ML-HSE06 on a learned potential's paths gives O migration by the vacancy mechanism in NdLuSc2O6 [C2] (charge: 1, path: the easiest) a diffusion energy barrier of 0.65 eV.
ML-r²SCAN gives Y2RhSi3 [P63/mmc] a predicted band gap of 0.00 eV.
ML-HSE06 gives the (102) surface of CeZr3O8 [P-1] (from the bulk band edges) an ionization potential (IP) of 7.29 eV.
ML-r²SCAN gives the (102) surface of GaAl2PN4 [I-42m] a specific surface energy of 2.07 J/m².
ML-r²SCAN gives TaNb3Mo [P-1] an E_f of -0.04 eV atom⁻¹.
ML-r2SCAN with HSE06 band edges gives a Nb3Ga2 contact to 3C-SiC(110) (remark: this method failed a lab check) a ΦBn of 0.51 eV.
ML-r2SCAN with HSE06 band edges predicts that the point defect H_i in double perovskite Ba2TmNbO6 (defect formation energy minimized over growth conditions) (remark: further charges may be stable) has an E_form (EF at midgap) of 0.72 eV.
ML-r2SCAN+rVV10 gives 1L GaSe in contact with NiAl(110) an unrelaxed work of separation W_sep of 0.32 J/m².
ML-r²SCAN predicts that a WIr3 contact to β-Ga2O3(001) has an interfacial energy γ of 2.64 J/m².
ML-r²SCAN predicts that Sr2Mg2SnSi [P4mm] has a Drude plasma energy ħΩ_p of 0.95 eV.
ML-HSE06 gives Ca2CoYO5 [Ima2] a predicted band gap of 2.40 eV.
ML-r2SCAN+rVV10 predicts that MgCuSe4 [P2_1/m] has an E_f of -0.45 eV atom⁻¹.
an ML model of a dielectric-dependent hybrid + spin-orbit coupling predicts that SrGeO3/KNbO3, (001) orientation, at the in-plane lattice constant of KSbO3 (remark: this method failed a lab check) has a valence band offset (first layer relative to the second layer) of 0.21 eV.
ML-r2SCAN+rVV10 with HSE06 band edges gives 1L GaSe in contact with WSi2(110) (remark: this method failed a lab check) a ΦBn of 0.68 eV.
ML-r²SCAN predicts that Y4Mg2Cr9Pd9 [P3m1] has an E_f of -0.36 eV atom⁻¹.
ML-r2SCAN+rVV10 predicts that the (010) surface of CdBeS2 [Pna21] has an ionization potential (IP) of 6.51 eV.
ML-r²SCAN gives the (102) surface of Sc7AlO12 [P-1] a specific surface energy of 1.21 J/m².
ML-r2SCAN+rVV10 with HSE06 band edges predicts that a film of Al(111) on LaInO3(001) (orthorhombic perovskite structure) has a ΦBn of 0.92 eV.
ML-r²SCAN gives the (010) surface of Mg2TeO3 [P2_1/c] a specific surface energy of 0.52 J/m².
ML-r²SCAN gives the (001) surface of PbAu3O6 [C2/m] a specific surface energy of 0.30 J/m².
ML-r2SCAN+rVV10 predicts that melt-quenched amorphous Al2O3–SrO–La2O3–Nb2O5 (56.5 mol% Al2O3, 26.1 mol% SrO, 9.6 mol% La2O3, 7.8 mol% Nb2O5) (remark: a learned potential made the glass) has an E-modulus of 101 GPa.
ML-r2SCAN+rVV10 predicts that 1L Sb2Te3 in contact with Ag(111) has an unrelaxed work of separation W_sep of 0.83 J/m².
ML-r2SCAN+U gives TlS2IO8 [C2/m] an average linear thermal expansivity at T = 300 K of 22.8 ppm/°C.
an ML model of a dielectric-dependent hybrid + spin-orbit coupling gives β-Al0.25Ga1.75O3/β-Ga2O3 on β-AlGaO3(010) (remark: this method failed a lab check) a conduction band offset (second layer relative to the first layer) of -0.27 eV.
ML-r2SCANh gives PtNb12O9 [I4mm] an E_f of -1.86 eV atom⁻¹.
ML-r²SCAN predicts that Hf12Al12GaAg7Pd4 [P-62m] has a Drude plasma energy ħΩ_p of 2.20 eV.
ML-r²SCAN gives the (10-11) surface of BaRh5 [P6/mmm] an electron work function of 3.56 eV.
ML-r2SCAN+rVV10 predicts that melt-quenched amorphous Si0.6Ta0.24Na0.16O1.37N0.34 (remark: a learned potential made the glass) has a mass per unit volume of 4.07 g/cm³.
ML-r2SCAN with HSE06 band edges predicts that the point defect Cl_O in Zr3SiO8 [I-42m] (defect formation energy minimized over growth conditions) (remark: further charges may be stable) has an E_form (EF at midgap) of 0.89 eV.
ML-r2SCAN+rVV10 predicts that Fm-3m RbBr(100) on Fm-3m Cu(111), fit 2 (remark: this method failed a lab check) has an ideal work of separation of 0.52 J/m².
ML-r²SCAN predicts that the (111) surface of RaAl2O4 [Fd-3m] has an ionization potential (IP) of 3.25 eV.
ML-r²SCAN gives PdSiSe3 [Cm] an electron band mass of 0.48 m₀.